Surrogate-model predictions

ML-predicted r2SCAN+rVV10 gives cubic CoSi (100) on top of tetragonal CdZnTe2 (100) [zincblende (110)] (remark: this method failed a lab check: work of separation) a work of interfacial separation of 1 J/m2.
ML-predicted r2SCAN+rVV10 predicts that Heusler Co2MnSn (100) on top of B2 VTc (110) has a work of interfacial separation of 4.82 J/m2.
ML-predicted r2SCAN+rVV10 gives cubic HfC (100) on top of kesterite Cu2ZnSnS4 (001) (remark: this method failed a lab check: work of separation) a work of interfacial separation of 1.44 J/m2.
ML-predicted r2SCAN+rVV10 gives cubic RuAl (110) on top of cubic ZnS (100) (remark: this method failed a lab check: work of separation) a work of interfacial separation of 2.18 J/m2.
ML-predicted r2SCAN+rVV10 gives Im-3m Ta(110) on Pm-3m NdHg(111) a work of interfacial separation of 2.75 J/m2.
ML-predicted r2SCAN+rVV10 predicts that cubic ScF3 (110) on top of cubic NaBr (100) has a work of interfacial separation of 0.4 J/m2.
ML-predicted r2SCAN+rVV10 gives Pmmn Cu3Ge(100) on Pnma BaSi2O5(100) (remark: this method failed a lab check: work of separation) a work of interfacial separation of 0.31 J/m2.
ML-predicted r2SCAN+rVV10 gives P4/mmm NbIr(110) on F-43m ScNiSb(100) (remark: this method failed a lab check: work of separation) a work of interfacial separation of 3.26 J/m2.
ML-predicted r2SCAN+rVV10 gives tetragonal BaS3 (100) on top of cubic PbS (100) a work of interfacial separation of 0.47 J/m2.
ML-predicted r2SCAN+rVV10 gives P4/mmm FePt(001) on I4/mcm CoSn2(100) a work of interfacial separation of 3.01 J/m2.
ML-predicted r2SCAN+rVV10 predicts that Al(001) on GeO2(101) (rutile structure) (remark: this method failed a lab check: a work of adhesion's change between two substrates) has a work of separation (WoS) of 2.71 J/m2.
ML-predicted r2SCAN+rVV10 predicts that Pm-3m TmTl(100) on P63mc MoN(10-10) has a work of interfacial separation of 3.66 J/m2.
ML-predicted r2SCAN+rVV10 predicts that cubic Yb (111) on top of hexagonal Nb4AlC3 (0001) has a work of interfacial separation of 2.64 J/m2.
ML-predicted r2SCAN+rVV10 predicts that P-3m1 Sb2Te(0001) on C2/m Ga4GeO8(20-1) (remark: this method failed a lab check: work of separation) has a work of interfacial separation of 0.39 J/m2.
ML-predicted r2SCAN+rVV10 predicts that cubic ErSb (100) on top of hexagonal V2AlC (0001) has a work of interfacial separation of 2.67 J/m2.
ML-predicted r2SCAN+rVV10 predicts that B2 HoMg (110) on top of orthorhombic Sr3P4 (010) (remark: this method failed a lab check: work of separation) has a work of interfacial separation of 1.5 J/m2.
ML-predicted r2SCAN+rVV10 gives cubic SrHg (100) on top of hexagonal Hf5Si3 (10-10) a work of interfacial separation of 2.29 J/m2.
ML-predicted r2SCAN+rVV10 gives Cmcm NbB(010) on I41md NbAs(101) a work of interfacial separation of 3.89 J/m2.
ML-predicted r2SCAN+rVV10 gives fluorite-type PtIn2 (110) on top of NaTl-type LiGa (110) a work of interfacial separation of 2.01 J/m2.
ML-predicted r2SCAN+rVV10 predicts that hexagonal NbN (10-12) on top of tetragonal MgSiAs2 (101) (remark: this method failed a lab check: work of separation) has a work of interfacial separation of 2.74 J/m2.
ML-predicted r2SCAN+rVV10 gives tetragonal CaO2 (001) on top of cubic GaP (110) a work of interfacial separation of 1.75 J/m2.
ML-predicted r2SCAN+rVV10 gives orthorhombic LaYO3 (100) on top of perovskite LaLuO3 (100) a work of interfacial separation of 2.74 J/m2.
ML-predicted r2SCAN+rVV10 gives orthorhombic CaZrO3 (001) on top of rhombohedral RbLaO2 (10-14) a work of interfacial separation of 0.62 J/m2.
ML-predicted r2SCAN+rVV10 predicts that TiSi2 (010) [Cmcm] on top of monoclinic Cu2GeS3 (010) (remark: this method failed a lab check: work of separation) has a work of interfacial separation of 2.14 J/m2.